Surrogate-model predictions

We ran ML-estimated r2SCAN+rVV10 on Al(111) [Fm-3m]/LaBO3(101) [Pnma] (remark: this method failed a lab check: work of separation) and found that its work of separation is 0.62 J/m².
We ran ML-estimated r2SCAN+rVV10 on Pm-3m MgAu(110) on I4/mcm TlInSe2(110) (remark: this method failed a lab check: work of separation) and found that its work of separation is 0.96 J/m².